# Properties predicted by machine learning for known or invented materials

With ML-r²SCAN+rVV10, we obtain for a film of GeAsSe(001) on La3TaO7(100) (remark: this method failed a lab check) a work of separation of 0.3 J/m2.

With ML-r²SCAN+U, we obtain for Co2CrV4CaO12 (space group C2/c, #15) (at 300 K) an isotopically pure lattice thermal conductivity of 5 W/m·K.

Calculations on interstitial Cu in C5H5NO3S (space group P21/c) with an ML model of the study of a defect (r²SCAN+rVV10, against HSE06's band edges) (remark: further charges may be stable) yield an E_f(defect) at EF = (EV + EC)/2 for the most favorable chemical potentials of 1.7 eV.

Calculations on ZrSn8Pd6Au10 (space group C2/c) with ML-DFT (r2SCAN) yield an E_f of -0.3 eV/atom.

With ML-DFT (r2SCAN), we obtain for W5Si3 in contact with Si(001) an interface energy E_int of 1.5 J/m2.

Calculations on F-43m TiCoSb(100) on P4/nmm LaOF(001) with ML-r²SCAN+rVV10 with HSE06 band edges yield a VBO (film relative to the substrate) of 2.9 eV.

Calculations on a film of Ca2ZnN2(001) on ZnGa2O4(100) with ML-r²SCAN+rVV10 (remark: this method failed a lab check) yield a work of separation of 1.9 J/m2.

With ML-RPBE, we obtain for the (1 1 0) face of CdAgPd2 (space group I4/mmm, #139) a H adsorption energy (RPBE) of -0.2 eV.